Estimated by a model fitted to DFT

We ran ML-estimated r²SCAN+rVV10 on Co2MnSi(111) [Fm-3m] on Cd(0001) [P6_3/mmc] and found that its work of separation W_sep is 2.38 J/m2.